Learned estimates of DFT results for real and hypothetical materials (not first-principles results):

Task: estimate the ML-DFT (r2SCAN) result for Ta5Mo4Pd (space group Pmm2, orthorhombic).
Answer: real dielectric function ε1(633 nm) -4

Task: estimate the ML-DFT (r2SCAN) result for La6Ag5In (space group Immm, orthorhombic).
Answer: real dielectric function ε1(633 nm) -4

Task: estimate the ML-DFT (r2SCAN) result for Y3As2Se (space group P-3m1, trigonal).
Answer: real dielectric function ε1(633 nm) 7

Q: What does ML-DFT (r2SCAN) give for Sr2LaZn6 (space group P6/mmm, hexagonal)?
A: The real dielectric function ε1(633 nm) is -12.

Q: What does ML-DFT (r2SCAN) give for SrIn2Ga (space group Cmcm, orthorhombic)?
A: The real dielectric function ε1(633 nm) is -2.

Q: What does ML-DFT (r2SCAN) give for Zr2Rh3Ge (space group Ama2)?
A: The real dielectric function ε1(633 nm) is 6.

Task: estimate the ML-DFT (r2SCAN) result for Y5Pt4Al (space group P4/mmm, tetragonal).
Answer: real dielectric function ε1(633 nm) -5

Q: What does ML-r2SCAN+rVV10 give for Nb2Cr4P3O3 (space group P-6m2, hexagonal)?
A: The real dielectric function ε1(633 nm) is 8.

Q: What does ML-DFT (r2SCAN) give for Al2LaZn9 (space group R-3m)?
A: The real dielectric function ε1(633 nm) is -14.

Q: What does ML-DFT (r2SCAN) give for Ag15Te2SeO18 (space group C2/m, monoclinic)?
A: The real dielectric function ε1(633 nm) is 5.

Q: What does ML-DFT (r2SCAN) give for Zr3Rh4 (space group R-3, rhombohedral)?
A: The real dielectric function ε1(633 nm) is 2.

Task: estimate the ML-DFT (r2SCAN) result for ZnCuNi3Pd2W3 (space group Cm, monoclinic).
Answer: real dielectric function ε1(633 nm) 4

Q: What does ML-DFT (r2SCAN) give for MgIrCu (space group Imma)?
A: The real dielectric function ε1(633 nm) is -4.

Task: estimate the ML-DFT (r2SCAN) result for Er4Mn3Rh13B4 (space group Amm2).
Answer: real dielectric function ε1(633 nm) -1

Task: estimate the ML-r2SCAN+rVV10 result for La7Sb6As2 (space group R-3, rhombohedral).
Answer: real dielectric function ε1(633 nm) 8

Task: estimate the ML-DFT (r2SCAN) result for Mg6Bi2N (space group Fm-3m, cubic).
Answer: real dielectric function ε1(633 nm) 8

Q: What does ML-DFT (r2SCAN) give for Gd2Y7 (space group Pbam, orthorhombic)?
A: The real dielectric function ε1(633 nm) is -2.

Q: What does ML-DFT (r2SCAN) give for Sn2Ni6ZnB (space group R-3m, rhombohedral)?
A: The real dielectric function ε1(633 nm) is -5.

Q: What does ML-DFT (r2SCAN) give for ScRh (space group P4/mmm, tetragonal)?
A: The real dielectric function ε1(633 nm) is -6.

Q: What does ML-DFT (r2SCAN) give for Cr3Sn2 (space group Fdd2, orthorhombic)?
A: The real dielectric function ε1(633 nm) is 2.

Task: estimate the ML-DFT (r2SCAN) result for SrAu4Si (space group Cmcm).
Answer: real dielectric function ε1(633 nm) -11

Task: estimate the ML-DFT (r2SCAN) result for Ca5Al3Si7Pd10 (space group R-3, rhombohedral).
Answer: real dielectric function ε1(633 nm) -4

Task: estimate the ML-DFT (r2SCAN) result for O8Rh2Ga (space group C2/m, monoclinic).
Answer: real dielectric function ε1(633 nm) 3

Task: estimate the ML-DFT (r2SCAN) result for Al2Ga14SiNi12Sn3 (space group P2_1/m, monoclinic).
Answer: real dielectric function ε1(633 nm) -2

Task: estimate the ML-DFT (r2SCAN) result for Pt2Ni3Zn2 (space group R-3m, rhombohedral).
Answer: real dielectric function ε1(633 nm) -10

Task: estimate the ML-DFT (r2SCAN) result for MgIr4Sr3 (space group P4/mmm).
Answer: real dielectric function ε1(633 nm) -4

Task: estimate the ML-DFT (r2SCAN) result for Co2Ni2Pt7 (space group P6/mmm, hexagonal).
Answer: real dielectric function ε1(633 nm) -16

Task: estimate the ML-DFT (r2SCAN) result for Sr4Ca2Sc10B20Pd3 (space group P-42m).
Answer: real dielectric function ε1(633 nm) 2

Q: What does ML-DFT (r2SCAN) give for La8Al3Zn12S (space group Imm2, orthorhombic)?
A: The real dielectric function ε1(633 nm) is -5.

Q: What does ML-DFT (r2SCAN) give for YRu2Zn4 (space group P4_2/mnm, tetragonal)?
A: The real dielectric function ε1(633 nm) is -6.

Q: What does ML-r2SCAN+rVV10 give for NaPdSe2Br4O4 (space group P4/mmm, tetragonal)?
A: The real dielectric function ε1(633 nm) is 3.

Task: estimate the ML-r2SCAN+rVV10 result for Pb3As (space group Pmm2, orthorhombic).
Answer: real dielectric function ε1(633 nm) -13